According to ML-HSE06, ordered Ca0.5Sr0.5TcO3 (P4/mmm) has an estimated bandgap of 2.72 eV.
At the ML-r²SCAN+rVV10 with HSE06 band edges level, MAX-phase Ti2GaN(0001) on a hexagonal CaAgAs(0001) substrate (remark: this method failed a lab check) shows an electron Schottky barrier of 0.15 eV.
At the ML-r2SCAN level, BaMg3SeS3 (Pm) (remark: without LO-TO splitting) shows a highest phonon wavenumber at q = 0 (without LO–TO splitting) of 391 cm-1.
At the ML-HSE06 level, the (001) surface of LaGeP3 (P21/c) (from the bulk band edges) shows a VBM depth below vacuum of 4.95 eV.
At the ML-r²SCAN+rVV10 level, RhInSb2 (I4/mmm) shows a bulk modulus B0 of 87 GPa.
At the ML-HSE06+SOC level, the Ge0.90625Si0.09375/Al0.875Ga0.125As0.375Sb0.625 interface, pseudomorphic on Ge(110) (remark: this method failed a lab check) shows an Ev(first layer) - Ev(second layer) of 0.15 eV.
According to ML-r²SCAN+rVV10, KCa3ScAl2Ge3O14 (Cm) has a shear modulus of elasticity of 56 GPa.
At the ML-r²SCAN+rVV10 with HSE06 band edges level, R-3c Al2O3(0001) on Fd-3m Si(110) shows an Ev(film) - Ev(substrate) of -3.71 eV.
According to ML-r²SCAN+rVV10, C12H32Sr2O9 (C2) has an effective hole mass of 9.9 mₑ.
At the ML-HSE06+SOC level, the Cd0.625Zn0.375Se/In0.1875Al0.3125Ga0.5As0.125Sb0.875 interface, pseudomorphic on GaSb(110) (remark: this method failed a lab check) shows an Ev(first layer) - Ev(second layer) of -1.31 eV.
At the ML-r²SCAN+rVV10 with HSE06 band edges level, P42/mnm SnO2(100) on I4/mmm Ba2ZrO4(001) shows an Ev(film) - Ev(substrate) of -2.60 eV.
According to ML-r²SCAN+rVV10 with HSE06 band edges, C2/c Lu2SiO5(11-1) on Cmce P(010) has an Ev(film) - Ev(substrate) of -3.44 eV.
At the ML-r²SCAN+rVV10 level, Ni(111) bonded to Sn-terminated Ti2SnC(0001) (211 MAX type) (remark: this method failed a lab check) shows a reversible work per unit area to separate the interface into two free surfaces of 3.20 J/m^2.
At the ML-HSE06 level, YRuO4 (Pc) shows an estimated bandgap of 1.91 eV.
According to ML-r²SCAN+rVV10, amorphous Al55Ta31Y14 oxide (remark: a learned potential made the glass) has an elastic modulus (E) of 124 GPa.
At the ML-HSE06 level, PbCa39O40 (P-1) shows an estimated bandgap of 3.99 eV.
According to ML-r²SCAN+rVV10 with HSE06 band edges, cubic CoSi(111) on a rock-salt MgO(100) substrate (remark: this method failed a lab check) has an electron Schottky barrier of 3.03 eV.
At the ML-HSE06 level, In2CaCr2O7 (I4/mmm) shows an estimated bandgap of 3.09 eV.
At the ML-r²SCAN+rVV10 with HSE06 band edges level, Pm-3m ScPt(111) on F-43m GaAs(110), fit 2 (remark: this method failed a lab check) shows an electron Schottky barrier of 0.72 eV.
According to ML-HSE06+SOC, the Ga0.6875In0.3125As/Al0.25Ga0.75As0.75Sb0.25 interface, pseudomorphic on InAs(001) (remark: this method failed a lab check) has an Ev(first layer) - Ev(second layer) of -0.07 eV.
According to ML-r2SCAN, the (1 1 0) surface plane of MoCr2Ge8 (C2/m) has an electron work function of 4.59 eV.
According to ML-r2SCAN, La3Mn2Ga (P21/c) has a bulk modulus B0 of 38.1 GPa.
According to ML-r²SCAN+rVV10, Na4PbGe2Te6 (C2) has an effective hole mass of 1.06 mₑ.
At the ML-r2SCAN level, BaPd2V2 (P4/mmm) shows an electrical resistivity at 300 K of 55 micro-ohm cm.
According to ML-r2SCAN, the (100) surface of Na2Pd2US4 (C2/m) has an electron work function of 3.55 eV.
According to an ML model of a dielectric-dependent hybrid+SOC, β-Al1.25In0.25Ga0.5O3/β-Al1.5Ga0.5O3 on β-Al0.75Ga1.25O3(−201) (remark: this method failed a lab check) has an Ec(second layer) - Ec(first layer) of 0.49 eV.
According to ML-r²SCAN+rVV10 with HSE06 band edges, the rhombohedral RbDyO2(0001)/palmierite-type Ba3P2O8(0001) heterojunction (remark: 4f levels left out) has an Ev(film) - Ev(substrate) of 1.77 eV.
At the ML-r²SCAN+rVV10 with HSE06 band edges level, Sn at the In position in ordered AgIn0.5Ga0.5Te2 (I-4) (remark: further charges may be stable) shows a transition level ε(+/0) measured from the VBM of 0.85 eV.
According to ML-r²SCAN+rVV10 with HSE06 band edges, Pnma LaGaO3(001) on P42/mnm CoF2(100) has an Ev(film) - Ev(substrate) of -0.71 eV.
According to ML-r2SCAN, Cs2Nb2TlSbO9 (Pmma) has an ε∞ of 4.12.
At the ML-r²SCAN+rVV10 with HSE06 band edges level, a C interstitial defect in BiInTeS2 (P21/m) (in the growth that favours it most) (remark: further charges may be stable) shows a defect formation enthalpy with the Fermi energy at midgap of 3.30 eV.
At the ML-DD-RSH-CAM level, Br on O's site in SrVO2(SeO3)F (Pbca) (remark: further charges may be stable) shows a transition level ε(+/0) measured from the VBM of 3.50 eV.